{"compound": "SrTi4O9", "space_group": "Pmmn", "system": "interstitial Ti", "method": "ML-r²SCAN with HSE06 band edges", "remark": "further charges may be stable", "acceptor level (0/-) above Ev [eV]": 4.20}
{"compound": "amorphous Nb2O5–Sc2O3–GeO2 (50.5 mol% Nb2O5, 33 mol% Sc2O3, 16.5 mol% GeO2)", "method": "ML-r²SCAN+rVV10", "remark": "a learned potential made the glass", "formation energy [eV per atom]": -3.06}